Learned estimates of DFT results (not calculations).

Compound, Space group, Method, Result
Nb3At2ICl3F6, "P1, no. 1", ML-r2SCAN+rVV10, hole mass 10 m_e
Sb18H28Ta4O2Te2Si, P-1, ML-r2SCAN+rVV10, hole mass 1.9 m_e
C5H2N4, "Pca2_1, no. 29", ML-r2SCAN+rVV10, hole mass 5 m_e
Tl2TaO3F, I4mm, ML-r2SCAN meta-GGA, hole mass 0.9 m_e
CsPHSe3, "Cm, no. 8", ML-r2SCAN+rVV10, hole mass 1.0 m_e
YAg3S3, P-31m, ML-r2SCAN meta-GGA, hole mass 0.9 m_e
C6H6AgNO3S, "P2_1/c, no. 14", ML-r2SCAN+rVV10, hole mass 5 m_e
C2H8AgN2O4Re, P-1, ML-r2SCAN+rVV10, hole mass 5 m_e
RaNb2Ir2F20, "P1, no. 1", ML-r2SCAN meta-GGA, hole mass 39 m_e
NaSrTeBr, "R3m, no. 160", ML-r2SCAN+rVV10, hole mass 1.2 m_e
Mg2ZnAs2, "P3m1, no. 156", "ML-HSE06 with spin-orbit coupling where it matters, averaged at 300 K, over all directions", mean hole mass in HSE06 0.4 mₑ
Ra2GdVSi3O12, "C2/c, no. 15", ML-r2SCAN meta-GGA, hole mass 6 m_e
SrAl2O4 (strontium monoaluminate), "P1, no. 1", ML-r2SCAN meta-GGA, hole mass 8 m_e
Zr8O8TeSe7, "R3, no. 146", ML-r2SCAN meta-GGA, hole mass 1.3 m_e
Lu2Ge3Sb2N8, P-1, ML-r2SCAN meta-GGA, hole mass 1.3 m_e
KPbScCl6, "P-31c, no. 163", ML-r2SCAN+rVV10, hole mass 10 m_e